| compound | symmetry | case | method | result |
|---|---|---|---|---|
| Td-WTe2/monolayer WSi2N4 | - | - | ML-r2SCAN+rVV10 | unrelaxed interfacial cleavage energy 0.3 J/m2 |
| orthorhombic Ti2GaN (titanium gallium nitride) | Cmcm | (001)-oriented surface | ML-r2SCAN | specific surface energy 1.8 J/m2 |
| hexagonal close-packed osmium | - | dilute Ag dopant | ML-r2SCAN | heat of solution with respect to the pure elemental solute 2.7 eV |
| (1-12)-oriented triclinic C13H8N3O7Re surface | P-1 | from the bulk band edges | ML-r2SCAN+rVV10 | ionization potential 6.3 eV |
| Ru(11-20)/monolayer α-In2Se3 (tetrahedral In down) | - | - | ML-r2SCAN+rVV10 | unrelaxed interfacial cleavage energy 4.9 J/m2 |
| Sr3Ca3Sc2Ni3Se12 | Pnnm | temperature: 300 | ML-r2SCAN+rVV10 | isotopically pure average lattice thermal conductivity at 300 K (r2SCAN, BTE) 1.4 W m⁻¹ K⁻¹ |
| tetragonal BaSrAg3Sb4Au | P4mm | - | ML-r2SCAN+rVV10 | plasma energy 4.2 eV |
| rhombohedral Y3RhO6 (yttrium rhodium oxide) | R-3 | (21-34)-oriented surface | ML-r2SCAN | ionization potential 3.6 eV |
| trigonal Mg3Al7B12 (magnesium aluminum boride) | P3m1 | - | ML-r2SCAN | ΔEf -0.1 eV per atom |
| orthorhombic RaCuScS3 (radium copper scandium sulfide) | Cmcm | - | ML-r2SCAN+D4 | bulk modulus B0 63 GPa |
| cubic Ba7YF17 (barium yttrium fluoride) | F-43m | (111)-oriented surface | ML-r2SCAN | specific surface energy 0.4 J/m2 |
| InSN3 | C2/c | - | ML-r2SCAN | electronic contribution to the dielectric constant from r2SCAN 4.8 |